Ca12MgZn2Te15 in I4/mmm by ML-r2SCAN+rVV10 -> hole mass 0.70 m_e
S₃Ag₂Au in Cmmm, #65 by ML-r2SCAN meta-GGA -> plasma frequency 3.60 eV
intermetallic Ta₅Pt in Cmmm, #65, (110) facet by ML-r2SCAN meta-GGA -> surface energy 2.81 J/m2
amorphous Si-Al-Zr-O (cation ratio Si:Al:Zr = 68:20:12) by ML-r2SCAN+rVV10 (remark: a learned potential made the glass) -> density 2.65 g/cm³
amorphous Hf65Zr30Ta5 oxide by ML-r2SCAN+rVV10 (remark: a learned potential made the glass) -> density 8.26 g/cm³
rubidium uranium oxide Rb₄UO₅ in I4/m, #87, Cl-on-O substitution, under the most favorable growth conditions for the defect by ML-r2SCAN with HSE06 band edges (remark: further charges may be stable) -> formation energy with Fermi level in mid gap 1.18 eV
NiAs₂ on an InP(110) substrate by ML-r2SCAN meta-GGA -> interface energy 0.93 J/m²
barium titanate in R3m, #160, Cl-on-O substitution by ML-r2SCAN with HSE06 band edges (remark: further charges may be stable) -> transition level above valence band (+1/0) 3.55 eV
Sr6Ti4Ni15Hg2Pd5 in Cm, (20-1) surface by ML-r2SCAN meta-GGA -> adsorption energy of F by r2SCAN -2.41 eV
alpha-cuprous aluminum tetrachloride, S-on-Cl substitution by ML-r2SCAN with HSE06 band edges (remark: further charges may be stable) -> transition level above valence band (0/-1) 2.09 eV
amorphous gallium-silicon-tellurium-selenium (10 at.% Ga, 13 at.% Si, 65 at.% Te and 12 at.% Se) by ML-r2SCAN+D3 (remark: a learned potential made the glass) -> formation energy -0.09 eV/atom
MgGa2 on CdS(000-1) by ML-r2SCAN with HSE06 band edges (remark: this method failed a lab check) -> electron barrier -0.04 eV
intermetallic V₅Mo₃ in R3̄, #148, (0001) facet by ML-RPBE -> adsorption energy of CO by RPBE -2.27 eV
Tb₅GeTe₄ in I4/m, #87 by ML-HSE06 hybrid DFT (remark: 4f levels left out) -> estimated band gap 0.00 eV
intermetallic ScTi₂Al₅ in P4/mmm, #123 by ML-r2SCAN meta-GGA -> bulk modulus 104 GPa
Ca2(CN2)I2 in C2/m, V on C's site by an ML model of the study of a defect (r2SCAN, against HSE06's band edges) (remark: further charges may be stable) -> defect's formation energy in mid-gap, under the growth that favours it 2.36 eV
Ti₁₁Nb₁₃Si₂W in P1̄, #2 by ML-r2SCAN meta-GGA -> estimated band gap 0.00 eV
IrO₂(110)/MoS₂ monolayer junction by ML-r2SCAN+rVV10 -> unrelaxed work of separation 0.54 J/m²
amorphous La93Al7 oxide by ML-r2SCAN meta-GGA (remark: a learned potential made the glass) -> static dielectric constant 25.9
Cu₂AlZnTeSe₃ in Cm, #8 by ML-r2SCAN+rVV10 -> energy of formation -0.53 eV/atom
lanthanum hafnium arsenide La₄HfAs₅ in C2/m, #12 by ML-r2SCAN meta-GGA -> energy of formation -1.68 eV/atom
orthorhombic Ag₂GeO₃(011) covered by orthorhombic Zr₃AlN(010) by ML-r2SCAN+rVV10 with HSE06 band edges (remark: this method failed a lab check) -> electron barrier -0.24 eV
LuScAsPO8 in Cmmm, temperature: 300 by ML-r2SCAN meta-GGA -> mean lattice thermal conductivity with one isotope of each element at 300 K by the Boltzmann equation in r2SCAN 9.6 W/(m K)
palladium rhodium telluride Pd₂RhTe₂ in Ibam, #72 by ML-r2SCAN meta-GGA -> shear modulus 36.6 GPa